# Output of a DFT surrogate for known or invented materials (not first-principles results)

Calculations on a rhodium(111) contact to 1L-WS2 with ML-r2SCAN+rVV10 with HSE06 band edges (remark: this method failed a lab check) yield an electron barrier of 0.9 eV.

With ML-r2SCAN+rVV10 with HSE06 band edges, we obtain for a platinum(111) contact to 1L-SnO (remark: this method failed a lab check) an electron barrier of 1.8 eV.

Calculations on a zirconium silicon sulfide contact to 1L-arsenene with ML-r2SCAN+rVV10 with HSE06 band edges (remark: this method failed a lab check) yield an electron barrier of 1.3 eV.

With ML-r2SCAN+rVV10 with HSE06 band edges, we obtain for an iridium ditelluride contact to 1L-PdSe2 (remark: this method failed a lab check) an electron barrier of 1.2 eV.

With ML-r2SCAN+rVV10 with HSE06 band edges, we obtain for an yttrium(10-10) contact to 1L-WSSe (Se side down) (remark: this method failed a lab check) an electron barrier of 0.7 eV.

Calculations on a platinum(111) contact to 1L-phosphorene with ML-r2SCAN+rVV10 with HSE06 band edges (remark: this method failed a lab check) yield an electron barrier of 0.4 eV.

Calculations on monolayer α-In2Se3 (tetrahedral In down) on Ir(100) with ML-r2SCAN+rVV10 with HSE06 band edges (remark: this method failed a lab check) yield an electron barrier of 0.1 eV.

With ML-r2SCAN+rVV10 with HSE06 band edges, we obtain for a copper(110) contact to 1L-GeSe (remark: this method failed a lab check) an electron barrier of 0.9 eV.

Calculations on a titanium diselenide contact to 1L-GeS with ML-r2SCAN+rVV10 with HSE06 band edges (remark: this method failed a lab check) yield an electron barrier of 2.1 eV.

Calculations on monolayer GeS on HfTe2 with ML-r2SCAN+rVV10 with HSE06 band edges (remark: this method failed a lab check) yield an electron barrier of 1.7 eV.

With ML-r2SCAN+rVV10 with HSE06 band edges, we obtain for a tantalum(100) contact to 1L-PdSe2 (remark: this method failed a lab check) an electron barrier of 1.3 eV.

With ML-r2SCAN+rVV10 with HSE06 band edges, we obtain for monolayer MoSSe (S side down) on Ta2Se (remark: this method failed a lab check) an electron barrier of 0.1 eV.

With ML-r2SCAN+rVV10 with HSE06 band edges, we obtain for a niobium carbide (100) contact to 1L-PtSe2 (remark: this method failed a lab check) an electron barrier of 0.5 eV.

Calculations on a cadmium(10-10) contact to 1L-InSe with ML-r2SCAN+rVV10 with HSE06 band edges (remark: this method failed a lab check) yield an electron barrier of 0.1 eV.

With ML-r2SCAN+rVV10 with HSE06 band edges, we obtain for a Pt3Sn(111) contact to 1L-PtTe2 (remark: this method failed a lab check) an electron barrier of 0.9 eV.

With ML-r2SCAN+rVV10 with HSE06 band edges, we obtain for a titanium nitride (110) contact to 1L-α-In2Se3 (tetrahedral indium down) (remark: this method failed a lab check) an electron barrier of 0.3 eV.

With ML-r2SCAN+rVV10 with HSE06 band edges, we obtain for monolayer SnS2 on In(101) (remark: this method failed a lab check) an electron barrier of 0.2 eV.

With ML-r2SCAN+rVV10 with HSE06 band edges, we obtain for monolayer Sb2Te3 on Cu3Au(111) (remark: this method failed a lab check) an electron barrier of -0.3 eV.

With ML-r2SCAN+rVV10 with HSE06 band edges, we obtain for monolayer Sb2Te3 on As(0001) (remark: this method failed a lab check) an electron barrier of -0.1 eV.

Calculations on a vanadium ditelluride contact to 1L-MoTe2 with ML-r2SCAN+rVV10 with HSE06 band edges (remark: this method failed a lab check) yield an electron barrier of 1.0 eV.

Calculations on a CuZn(110) contact to 1L-Bi2Te3 with ML-r2SCAN+rVV10 with HSE06 band edges (remark: this method failed a lab check) yield an electron barrier of -0.8 eV.

Calculations on a niobium carbide (100) contact to 1L-GaTe with ML-r2SCAN+rVV10 with HSE06 band edges (remark: this method failed a lab check) yield an electron barrier of 0.3 eV.

Calculations on monolayer ZrNCl on Tl(0001) with ML-r2SCAN+rVV10 with HSE06 band edges (remark: this method failed a lab check) yield an electron barrier of 0.1 eV.

Calculations on a magnesium(10-10) contact to 1L-BiOCl with ML-r2SCAN+rVV10 with HSE06 band edges (remark: this method failed a lab check) yield an electron barrier of -0.5 eV.